V₂PbBaO₇ in Cc, No. 9
functional: ML-r²SCAN
static k value: 18.1

InCsO₂ in C2/c, No. 15
functional: ML-r²SCAN
static k value: 9.9

GeC4N6 in P42/mnm
functional: ML-r²SCAN and HSE06
static k value: 4.04

Cr₃AlZn₂Te₈ in P1̄, No. 2
functional: ML-r²SCAN and HSE06
static k value: 13.9

CaNaF5 in P3m1
functional: ML-r²SCAN and HSE06
static k value: 9.2

TaGaO₃ in R3̄, No. 148
functional: ML-r²SCAN
static k value: 25.0

NaBr₇ in P1̄, No. 2
functional: ML-r²SCAN and r²SCAN+rVV10
static k value: 10.0

BaSrRhBi in F-43m
functional: ML-r²SCAN and r²SCAN+rVV10
static k value: 35.1

Mn2Al6Ge4O21 in Cc
functional: ML-PBEsol+U
static k value: 13.0

K₂S₂O₇ in P1̄, No. 2
functional: ML-r²SCAN
static k value: 5.62

Sc₂O₄ in C2/m, No. 12
functional: ML-r²SCAN
static k value: 13.3

Pd₃MgO₇ in P1̄, No. 2
functional: ML-HSE06
static k value: 11.7

Ti₂Cs₂Sb₂SO₇ in P2₁/m, No. 11
functional: ML-r²SCAN+U and HSE06
static k value: 10.2

MoSr₃O₆ in Cm, No. 8
functional: ML-r²SCAN
static k value: 16.9

Ta₂CaSr₃O₉ in P2₁/c, No. 14
functional: ML-r²SCAN
static k value: 27.2

Re₂Cs₄O₉ in P1, No. 1
functional: ML-r²SCAN
static k value: 6.9

Zn5Ge4Ta2O18 in R-3
functional: ML-r²SCAN
static k value: 19.9

BaMn2Co9S12 in Pmmm
functional: ML-r²SCANh
static k value: 14.3

Mn₃YO₅ in P6₃/mmc, No. 194
functional: ML-r²SCAN
static k value: 18.1

Ti₃Ac₄S₁₂ in I4̄2m, No. 121
functional: ML-r²SCAN
static k value: 45.2

CoScO3 in R-3
functional: ML-r²SCAN+U
static k value: 13.8

MnCrVO6 in P42nm
functional: ML-r²SCAN
static k value: 38.5

TiAg₃NaS₄ in P4̄3m, No. 215
functional: ML-r²SCAN
static k value: 6.34

Ta₂Ba₆O₁₁ in P1, No. 1
functional: ML-r²SCAN
static k value: 21.1

AlMgCuTe₃ in C222₁, No. 20
functional: ML-r²SCAN
static k value: 9.1

CuTl₉Nb₃Hf₂O₁₇ in P6₃, No. 173
functional: ML-r²SCAN
static k value: 21.3

VHfFeMgO₆ in R3, No. 146
functional: ML-r²SCAN+U and PBEsol+U
static k value: 21.7

Bi₂ZnF₁₂ in P1̄, No. 2
functional: ML-r²SCAN and r²SCAN+rVV10
static k value: 6.16

Ti₃Zn₂O₈ in R3̄m, No. 166
functional: ML-r²SCANh
static k value: 58.6

nickelaustinite CaNiAsO₅H
functional: ML-r²SCAN+U and HSE06
static k value: 8.8

Mg₄TeSe₂S in R3m, No. 160
functional: ML-r²SCANh
static k value: 6.8

Sr₂Ge₃O₈ in P6₃mc, No. 186
functional: ML-r²SCAN
static k value: 11.2